Surrogate-model predictions

| Crystal | Method | Remark | Work of separation [J/m²] |
|---|---|---|---|
| F-43m AlSb(111)B on P-3m1 CaI2(0001) | ML-r²SCAN+rVV10 | - | 0.17 |
| cubic YH2 (111) with a tetragonal ZrSiS (001) overlayer | ML-r²SCAN+rVV10 | - | 1.24 |
| tetragonal BaS3 (101) with a tetragonal Pr2O2Te (101) overlayer | ML-r²SCAN+rVV10 | - | 0.76 |
| I41/amd TbAsO4(110) on P63mc GaN(10-10) | ML-r²SCAN+rVV10 | - | 1.12 |
| rhombohedral Ba2NF (10-14) with a tetragonal ZnAl2Se4 (001) overlayer | ML-r²SCAN+rVV10 | - | 1.57 |
| monoclinic HfZrO4 (001) [ferroelectric hafnia (100)] with a cubic Ag (110) overlayer | ML-r²SCAN+rVV10 | this method failed a lab check: work of separation | 0.83 |
| monoclinic BiS2 (10-1) with an orthorhombic CuSe2 (101) overlayer | ML-r²SCAN+rVV10 | this method failed a lab check: work of separation | 0.38 |
| Ca (001)/HfO2 (111) (baddeleyite type) | ML-r²SCAN+rVV10 | this method failed a lab check: a work of adhesion's change between two substrates | 1.17 |
| Fd-3m ZrMo2(100) on P-421c Pd4S(001) | ML-r²SCAN+rVV10 | - | 5.23 |
| P42/mnm CoF2(100) on Fm-3m KBr(110) | ML-r²SCAN+rVV10 | - | 0.66 |
| I41/a BaMoO4(112) on I41/a SrZnF4(001) | ML-r²SCAN+rVV10 | - | 0.83 |
| Al (111)/TiSi2 (111) (C54 type) | ML-r²SCAN+rVV10 | this method has passed no lab check, and failed one on pairs that react | 1.75 |
| trigonal MgCl2 (0001) with a trigonal PtSe2 (0001) overlayer | ML-r²SCAN+rVV10 | this method failed a lab check: work of separation | 0.26 |
| tetragonal YPO4 (110) with a trigonal TiTe2 (0001) overlayer | ML-r²SCAN+rVV10 | this method failed a lab check: work of separation | 0.23 |
| Pmmn Cu3Al(001) on P63/mmc BN(0001) | ML-r²SCAN+rVV10 | this method failed a lab check: work of separation | 0.54 |
| cubic BaSnO3 (100) with a tetragonal BaO2 (001) overlayer | ML-r²SCAN+rVV10 | - | 0.77 |
| cubic BaZrO3 (100) with a cubic BaSnO3 (100) overlayer | ML-r²SCAN+rVV10 | - | 3.1 |
| cubic VIr3 (111) with a trigonal HfTe2 (0001) overlayer | ML-r²SCAN+rVV10 | - | 1.16 |
| tetragonal ZrS (001) with a cubic ThN (100) overlayer | ML-r²SCAN+rVV10 | - | 1.79 |
| rhombohedral CaSnO3 (0001) with a tetragonal Y2BiO2 (001) overlayer | ML-r²SCAN+rVV10 | this method failed a lab check: work of separation | 1.92 |
| cubic LaNi2 (110) with a hexagonal V2AlC (10-10) overlayer | ML-r²SCAN+rVV10 | - | 2.62 |
| rhombohedral Mo3Te4 (01-12) with a hexagonal PdTe (0001) overlayer | ML-r²SCAN+rVV10 | - | 1.06 |
| hexagonal YGa2 (0001) with a tetragonal Ir3Si (110) overlayer | ML-r²SCAN+rVV10 | - | 4.64 |
| cubic HfC (100) with an orthorhombic TiSi (001) overlayer | ML-r²SCAN+rVV10 | - | 2.46 |
| cubic LuPd (100) with a hexagonal ZrNi3 (10-10) overlayer | ML-r²SCAN+rVV10 | - | 4.02 |
| Pbam Ca2SnO4(101) on R-3m AgScO2(01-12) | ML-r²SCAN+rVV10 | - | 1.25 |
| cubic ZnS (111)B with a rhombohedral MgAl2Se4 (0001) overlayer | ML-r²SCAN+rVV10 | - | 0.25 |
| hexagonal Zr5Si3 (10-10) with a cubic Ni3Si (110) overlayer | ML-r²SCAN+rVV10 | - | 4.64 |
| trigonal CaI2 (0001) with a cubic Pt (111) overlayer | ML-r²SCAN+rVV10 | this method failed a lab check: work of separation | 0.51 |
| orthorhombic Bi2O2S (021) with a tetragonal LaOF (101) overlayer | ML-r²SCAN+rVV10 | - | 0.65 |
| cubic V3Si (100) with a rhombohedral Ni3C (10-14) overlayer | ML-r²SCAN+rVV10 | - | 4.63 |
| cubic Rb2PtCl6 (111) with a cubic ZrO2 (111) overlayer | ML-r²SCAN+rVV10 | - | 0.34 |